Within ML-r2SCAN+U, monoclinic K2Ni3F8 [C2/m, #12] is found to have an elastic modulus of 48.8 GPa.
tetragonal SrRh2Zn2B [P4/mmm, #123] was studied in ML-DFT (r2SCAN), where its elastic modulus equals 175 GPa.